Q: What does ML-r2SCAN meta-GGA give for tetragonal U2IrOsRh2 [P4, No. 75]?
A: The resistivity at 300 K is 47 μΩ cm.

Q: What does ML-r2SCAN+rVV10 with HSE06 band edges give for I-42d AgGaSe2(101) on P4mm PbTiO3(100)?
A: The valence offset (film less substrate) is 1.3 eV.

Q: What does an ML model of the study of adsorption in HSE06+D4 (starting from r2SCAN's structures) give for orthorhombic Ag3SeH2(010) [Immm, No. 71]?
A: The adsorption energy of O by HSE06+D4 is 2.2 eV.

Task: estimate the ML-r2SCAN meta-GGA result for rhombohedral BaMg2Ag4Al [R-3m, No. 166].
Answer: plasma frequency 4.9 eV

Task: estimate the ML-r2SCAN+rVV10 result for monoclinic C4H12GaNO [Cc, No. 9].
Answer: electron effective mass 1.2 m_e

Task: estimate the ML-r2SCAN meta-GGA result for the (100) surface of RbPdF4 [C2/m].
Answer: ionization potential 6.6 eV

Task: estimate the ML-r2SCAN meta-GGA result for triclinic Cu3Au7Al2 [P-1, No. 2].
Answer: bulk modulus 144 GPa

Task: estimate the ML-r2SCAN meta-GGA result for the lanthanum–gallium anti-site defect pair in tetragonal LaGa3O6 [I41/acd, No. 142] (charge: 0).
Answer: energy to exchange two nearby atoms 2.8 eV

Q: What does ML-r2SCAN meta-GGA give for TaNb7Al8Pt8O48 [P2/m]?
A: The shear modulus is 115 GPa.

Task: estimate the ML-r2SCAN meta-GGA result for Y2ZrAl6Rh7Au3 [P-62m].
Answer: estimated band gap 0.0 eV

Q: What does ML-r2SCAN meta-GGA give for the (60-1) surface of BaLaC4 [C2/m]?
A: The surface energy is 0.5 J/m2.

Task: estimate the ML-r2SCAN meta-GGA result for orthorhombic Sc3ZrC2N2 [Pmma, No. 51].
Answer: formation energy -1.4 eV/atom